Machine-learning estimates, not calculations

formula; symmetry; case; theory; result
polar orthorhombic HfO2; -; Cd on the Hf site paired with a Hf vacancy, q = -6; surrogate r2SCAN; long-range migration barrier 2.32 eV
Al2O3; C2/m; rhenium hopping via vacancies, θ-phase, on Al's site, paired with a vacancy of Al, charge -2; ML-HSE06; energy barrier for diffusion (excluding formation) 3.05 eV
SiC; P63mc; arsenic migration by the interstitial mechanism, 4H, charge +1; estimated r2SCAN; energy barrier for diffusion (excluding formation) 2.53 eV
C; Fd-3m; Be migration by the vacancy mechanism, diamond-cubic, on C's site, paired with a vacancy of C, charge -2; estimated r2SCAN; migration energy 4.79 eV
MgO; -; +1 state of the Nb_Mg–V_Mg complex, rock-salt; estimated r2SCAN; migration energy 3.67 eV
In2O3; -; Cr(i) in charge state +1, bixbyite; ML-predicted r2SCAN; migration energy 0.87 eV
SrTiO3; I4/mcm; vacancy-mediated F diffusion, tetragonal, on O's site, paired with a vacancy of O, charge +1; estimated r2SCAN; migration barrier 1.66 eV
ZnTe; -; 0 state of interstitial Pd, zinc-blende; surrogate r2SCAN; migration enthalpy 0.44 eV
ZrSiO4; -; Ge in interstitial configuration in the +2 charge state, zircon-type; surrogate r2SCAN; migration barrier 0.83 eV
fluorite CaF2; -; N_F with a neighbouring V_F carrying total charge +1; ML-predicted r2SCAN; migration barrier 1.28 eV
SnO2; -; +1 state of the interstitial Pd atom, rutile; estimated r2SCAN; long-range migration barrier 0.4 eV
GaP; F-43m; Mn_Ga-V_Ga pair carrying total charge -4, zinc-blende; ML-predicted HSE06; migration barrier 2.09 eV
La2O3; P-3m1; interstitial Zr diffusion, hexagonal, charge +4; surrogate r2SCAN; migration barrier 1.82 eV
TiO2; P42/mnm; Mn in interstitial configuration in charge state +2, rutile; ML-estimated r2SCAN; migration energy 0.85 eV
HfZrO4; Pc; mobile interstitial P in the +3 charge state, ordered ferroelectric; estimated r2SCAN; activation energy for migration 1.45 eV
Si2N2O; -; interstitially diffusing Te in the +2 charge state, orthorhombic; ML-predicted r2SCAN; activation energy for migration 1.01 eV